Estimated by a model fitted to DFT

[estimated DFT-HSE06] 4H-SiC (space group P63mc), vacancy of C next to interstitial Si: binding energy of the complex for EF at midgap (positive if bound) = 4.4 eV
[estimated DFT-HSE06] monoclinic HfO₂ (space group P2₁/c, #14), carbon–hydrogen complex (Cᵢ–Hᵢ) (remark: shallow levels aren't counted): (+/-) thermodynamic transition level above the valence band edge = 3.12 eV